According to ML-r²SCAN, Hf6AuIn2 (P-62m) has a predicted band gap including spin-orbit coupling of 0.00 eV.
According to ML-r²SCAN, Ca3 Co1 O6 Sc1 (R3̄c) has a predicted band gap including spin-orbit coupling of 2.42 eV.
At the ML-HSE06 level, Gd1 P1 S4 (I4₁/amd) shows a predicted band gap including spin-orbit coupling of 3.37 eV.
At the ML-r²SCAN level, EuIr4B4 (P42/n) shows a predicted band gap including spin-orbit coupling of 0.00 eV.
At the ML-r²SCAN level, Ag1 Sr2 Zn1 (P4/mmm) shows a predicted band gap including spin-orbit coupling of 0.00 eV.
At the ML-HSE06 level, Br1 Lu1 O6 Sr2 (Fm3̄m) shows a predicted band gap including spin-orbit coupling of 3.97 eV.
According to ML-r²SCAN+rVV10, Ag1 In1 Sr1 (I4/mmm) has a predicted band gap including spin-orbit coupling of 0.00 eV.
At the ML-r²SCAN+rVV10 level, At3 Ge1 Pt1 (R3m) shows a predicted band gap including spin-orbit coupling of 0.04 eV.
At the ML-HSE06 level, S2 Sb2 Te1 (P2₁/c) shows a predicted band gap including spin-orbit coupling of 1.21 eV.
According to ML-r²SCAN, Cs2Sn(OH)6 (R-3) has a predicted band gap including spin-orbit coupling of 4.48 eV.
According to ML-HSE06, Ca5 In2 P6 (Cmmm) has a predicted band gap including spin-orbit coupling of 1.04 eV.
At the ML-HSE06 level, O11 V4 (C2) shows a predicted band gap including spin-orbit coupling of 2.63 eV.